Machine-learning estimates, not calculations

ML-predicted r²SCAN+rVV10 predicts that CuZn(110) on In2O3(0001) (corundum structure) (remark: this method failed a lab check: a work of adhesion's change between two substrates) has an interface separation energy of 1.56 J m⁻².
ML-predicted r²SCAN+rVV10 gives Ca₄Bi₂O(001) (I4/mmm) deposited on GeSe(100) (Pnma) a work of separation per unit area of 0.66 J m⁻².
ML-predicted r²SCAN+rVV10 predicts that P63/mmc Cr2AlC(0001) on I4122 CdAs2(110) (remark: this method failed a lab check: work of separation) has a work of separation per unit area of 3.01 J m⁻².
ML-predicted r²SCAN+rVV10 gives Pm-3m Pd3Sn(110) on Fd-3m Mg2GeO4(110) (remark: this method failed a lab check: work of separation) a work of separation per unit area of 1.88 J m⁻².